Machine-learning estimates, not calculations

formula	functional	remark	work of separation [J/m²]
Li(110) on B-ended MgB2(10−14) (aluminium diboride structure)	ML-predicted r²SCAN+rVV10	this method has passed no lab check, and failed one on pairs that react	1.96
Pmmn TaNi3(100) on Im-3m Ta(100)	ML-predicted r²SCAN+rVV10	-	4.51
cubic HfB12(100) on top of hexagonal TaB2(0001)	ML-predicted r²SCAN+rVV10	-	4.99
Fm-3m CaF2(110) on P4/nmm BiOBr(001)	ML-predicted r²SCAN+rVV10	-	0.22
P-3m1 PdTe2(0001) on P-3m1 BaMg2Bi2(0001)	ML-predicted r²SCAN+rVV10	this method failed a lab check: work of separation	0.7
P63/mmc Zr(0001) on Cmcm Nb2B3(010)	ML-predicted r²SCAN+rVV10	-	4.19
hexagonal Cd(10-10) on top of cubic Co2FeSi(110)	ML-predicted r²SCAN+rVV10	-	2.17
orthorhombic Mo2C(101) on top of monoclinic Ni3Sn4(20-1)	ML-predicted r²SCAN+rVV10	-	2.94
orthorhombic YSi(111) on top of cubic LiBr(110)	ML-predicted r²SCAN+rVV10	this method failed a lab check: work of separation	0.71
Fm-3m Pt(111) on Cmcm YGe(111)	ML-predicted r²SCAN+rVV10	-	3.67
tetragonal FePt(001) on top of rhombohedral Ni3C(10-14)	ML-predicted r²SCAN+rVV10	-	4.39
cubic HfN(100) on top of tetragonal NbAs(001)	ML-predicted r²SCAN+rVV10	-	2.9
tetragonal Sn(110) on top of tetragonal Sr2Nb5O9(001)	ML-predicted r²SCAN+rVV10	-	1.07
Pm-3m TmAu(100) on Pmc21 InGaN2(010) [wurtzite (10-10)]	ML-predicted r²SCAN+rVV10	this method failed a lab check: work of separation	3.21
cubic NdCd(111) on top of tetragonal MnPt(110)	ML-predicted r²SCAN+rVV10	-	2.89
Fm-3m Fe3Si(111) on F-43m NiMnSb(111)	ML-predicted r²SCAN+rVV10	-	4.6